ML-r2SCAN, quasi-harmonic to first order predicts that V8Sn (space group I4/mmm) has a mean linear thermal expansion at 300 K by r2SCAN of 9.2 10⁻⁶/K.